ML-r2SCAN meta-GGA predicts that the neutral V_O defect in orthorhombic Ba2GeO4 (Pnma) (in the oxygen-rich limit) has a unrelaxed formation energy of 4.50 eV.

ML-r2SCAN meta-GGA predicts that the neutral V_Te defect in orthorhombic Al5As3Te3 (Pmm2) (in the tellurium-rich limit) has a unrelaxed formation energy of 3.10 eV.

ML-r2SCAN meta-GGA predicts that the neutral V_Mg defect in orthorhombic magnesium cobalt oxide (MgCoO2) (Amm2) (in the magnesium-rich limit) has a unrelaxed formation energy of 7.0 eV.

ML-r2SCAN meta-GGA gives the neutral V_Te defect in stannite Ag2ZnSnTe4 (in the tellurium-rich limit) a unrelaxed formation energy of 2.52 eV.

ML-r2SCAN meta-GGA predicts that the neutral V_W defect in tetragonal yttrium nickel tungsten carbide (Y3Ni4W4C3) (I4/mmm) (in the tungsten-rich limit) has a unrelaxed formation energy of 3.48 eV.

ML-r2SCAN meta-GGA predicts that a neutral Nb vacancy in Cu6TaNbS8 (P-4m2) (Nb-rich) has a unrelaxed formation energy of 6.9 eV.

ML-r2SCAN meta-GGA gives the neutral V_H defect in triclinic C13H13N5O (P-1) (in the hydrogen-rich limit) a unrelaxed formation energy of 2.23 eV.

ML-r2SCAN meta-GGA predicts that the neutral V_P defect in orthorhombic Mg2BiO2(PO4) (Cmc2_1) (in the phosphorus-rich limit) has a unrelaxed formation energy of 16.8 eV.

ML-r2SCAN meta-GGA predicts that the neutral V_Se defect in tetragonal indium selenide (In8Se) (I4/mmm) (in the selenium-rich limit) has a unrelaxed formation energy of 1.56 eV.

ML-r2SCAN meta-GGA predicts that the neutral v_V defect in hexagonal V2SiC (P6_3/mmc) (in the vanadium-rich limit) has a unrelaxed formation energy of 3.74 eV.

ML-r2SCAN meta-GGA gives the neutral V_O defect in tetragonal technetium oxide (TcO2) (P4_2/mnm) (in the oxygen-rich limit) a unrelaxed formation energy of 4.76 eV.

ML-r2SCAN meta-GGA gives a neutral Be vacancy in BeZn17Si10SnO39 (Cmcm) (Be-rich) a unrelaxed formation energy of 7.5 eV.

ML-r²SCAN+rVV10 gives the neutral V_P defect in monoclinic Ra3Ge4P6 (P2_1/m) (in the phosphorus-rich limit) a unrelaxed formation energy of 1.97 eV.

ML-r2SCAN meta-GGA gives the neutral V_S defect in orthorhombic Sn2Ge3TeS10 (C222_1) (in the sulfur-rich limit) a unrelaxed formation energy of 1.74 eV.

ML-r2SCAN meta-GGA gives the neutral V_Ru defect in orthorhombic Ru7SiO16 (Immm) (in the ruthenium-rich limit) a unrelaxed formation energy of 5.9 eV.

ML-r2SCAN meta-GGA gives the neutral V_Zn defect in cubic Zn (Fm-3m) (in the zinc-rich limit) a unrelaxed formation energy of 0.453 eV.